Task: estimate the ML-DFT (r2SCAN) result for Re dissolved in Mo at 700 K.
Answer: free energy change per solute atom on segregation from the bulk to grain boundaries -0.29 eV